Values estimated by a neural network for real and hypothetical materials:

With ML-r2SCAN, we obtain for CdTi2O5 in Cmcm an elastic constant (C33) of 207 GPa.
Calculations on NiSn(BO3)2 in R-3 with ML-r²SCAN+U shifted to the HSE06 gap yield a refractive index at 589 nm (along c) of 1.80.
Calculations on Ba on Cs's site in CsPrP4O12 in P21/c with ML-r²SCAN, against HSE06's band edges (remark: 4f levels left out) yield a defect's deepest level, from the nearer band edge of 1.62 eV.
Calculations on Ba2Ca4Sb3F2 in I4/mmm with ML-r²SCAN+rVV10 yield an interband ε2 (1 eV) of 2.46.
Calculations on CaAgAu4In2 in R-3m with ML-r2SCAN yield an elastic constant (C12) of 78 GPa.
With ML-r2SCAN, we obtain for Ta(CN2)Br in P21/m a hole density of states mass of 3.35 m_e.
With ML-PBEsol, we obtain for Ba7La6Mg16Ag18Te13 in P4/mmm a volume of 26.6 Å³/atom.
With ML-r2SCAN, we obtain for Cs2H2Pa2O7 in C2/c a vibrational free energy (1000 K) of -250 meV/atom.